Machine-learning estimates, not calculations

- B13C2(01-12) (R-3m)/tin tungstate (010) (Pnna) junction: ML-estimated r2SCAN+rVV10 (remark: this method failed a lab check: work of separation) W_sep 2.34 J/m2
- Gd2BiO2(101) (I4/mmm)/iridium(100) (Fm-3m) junction: ML-estimated r2SCAN+rVV10 W_sep 2.73 J/m2
- trinickel diselenide (11-20) (R32)/NdGa2(10-11) (P6/mmm) junction: ML-estimated r2SCAN+rVV10 W_sep 2.88 J/m2
- P4/mmm MnAl(001) on P6/mmm SrAg5(0001): ML-estimated r2SCAN+rVV10 W_sep 2.23 J/m2